Task: estimate the ML-r²SCAN and r²SCAN+rVV10 result for Ba2Zr3S8 in P42/mnm.
Answer: low-frequency dielectric constant 27

Task: estimate the ML-HSE06 result for Cd9N17 in P1.
Answer: estimated electronic band gap 0.4 eV

Task: estimate the ML-r2SCAN result for Ti2CrCoPt2Ag2 in P-4m2.
Answer: ΔEf -0.4 eV atom⁻¹

Task: estimate the ML-r²SCAN+U+rVV10 result for Na2CuO2 in Cmc21.
Answer: ΔEf -1.3 eV atom⁻¹

Task: estimate the ML-r2SCAN result for YMgGa4 in P-6m2.
Answer: compression modulus 70 GPa

Q: What does ML-r2SCAN give for the Co_O + O_Co antisite pair in Co2OSn in Fm-3m (charge: 0)?
A: The total energy change on exchanging the positions of two nearby atoms is 3.0 eV.

Task: estimate the ML-r²SCAN+rVV10 result for Si31.7Ca7.9B4.4O11.7N44.2 glass (remark: a learned potential made the glass).
Answer: mass density (ρ) 2.9 g/cc

Task: estimate the ML-r²SCAN+rVV10 with HSE06 band edges result for Hf vacancy in HfSeO in P3m1 (in the growth that favours it most) (remark: further charges may be stable).
Answer: formation energy (EF = Eg/2) 3.1 eV

Task: estimate the ML-r2SCAN result for Na5YMo4O16 in I41/a.
Answer: elastic shear modulus 25 GPa

Q: What does ML-r2SCAN give for Cs3ScNiF12 in P1?
A: The elastic shear modulus is 7 GPa.

Q: What does ML-r2SCAN give for Mo2FeCoPt4 in P4/mmm?
A: The ħω_p is 4.4 eV.

Task: estimate the ML-r²SCAN+rVV10 result for Cs7RbNa8Mg16P16 in R3m (remark: without LO-TO splitting).
Answer: maximum zone-center phonon frequency (no LO-TO splitting) 365 cm-1

Task: estimate the ML-r2SCAN result for LaNiHf4(0 1 0) in Cmcm.
Answer: adsorption energy of CO calculated with the r²SCAN functional -3.4 eV

Q: What does ML-r2SCAN give for AgPd2S3 in P-3m1?
A: The hole effective mass mp* is 0.7 m_0.

Task: estimate the ML-r²SCAN+rVV10 with HSE06 band edges result for Rh(001) on top of LiGaO2(100).
Answer: electron barrier height 2.0 eV

Task: estimate the ML-HSE06 result for NaBiS2 in I41/amd.
Answer: estimated electronic band gap 1.1 eV

Task: estimate the ML model of a dielectric-dependent hybrid + SOC result for the interface of NaTaO3 with KTaxSb1−xO3 (x = 0.25), coherently strained to (001)-oriented SrSnO3 (remark: this method failed a lab check).
Answer: valence band offset of the first layer with respect to the second layer 0.2 eV

Task: estimate the ML-r²SCAN+rVV10 result for LiHIF in Cm.
Answer: ΔEf -1.6 eV atom⁻¹

Task: estimate the ML model of the study of a defect (r²SCAN, against HSE06's band edges) result for a Mg_In center in InAlP2 in P-4m2 (remark: further charges may be stable).
Answer: defect formation energy E_f (EF at midgap, most favorable chemical potentials) 0.3 eV

Task: estimate the ML-r²SCAN+rVV10 result for C14H12Cl2O in P-1.
Answer: ΔEf -0.1 eV atom⁻¹

Q: What does an ML model of the study of adsorption in HSE06+D4 (starting from r²SCAN's structures) give for Zr2TeSe3(1 0 0) in Pnnm?
A: The HSE06-D4 Ead of F is 0.0 eV.

Q: What does ML-r²SCAN+rVV10 give for MgGaIrPt2 in I212121?
A: The compression modulus is 204 GPa.

Q: What does ML-r²SCAN with HSE06 band edges give for C on O's site in Mg2P2O7 in C2/m (remark: further charges may be stable)?
A: The acceptor ionization energy (-/0) is 2.8 eV.

Task: estimate the ML-r²SCAN+D4 result for H2Si2O3 in R-3.
Answer: compression modulus 12 GPa